Approximate values from a learned model

At the ML-r2SCAN+rVV10 with HSE06 band edges level, 1L antimonene contacted by PdBi$_{2}$ (remark: this method failed a lab check) shows an electron barrier of 0.55 eV.
According to ML-r²SCAN, the (20$\bar{2}$5) surface plane of MgBe$_{6}$N$_{4}$ (space group R$\bar{3}$m, #166) has a surface energy of 1.14 J/m².
According to ML-r2SCAN+rVV10, tetragonal AlInAs$_{2}$ (100) [zincblende (110)] deposited on orthorhombic Ba$_{2}$ZnSb$_{2}$ (010) (remark: this method failed a lab check) has a work of separation of 0.63 J/m².
At the ML-r2SCAN with HSE06's shift level, amorphous Al78Ta22 oxide (remark: a learned potential made the glass; this method failed a lab check) shows a predicted Tauc gap of 5.07 eV.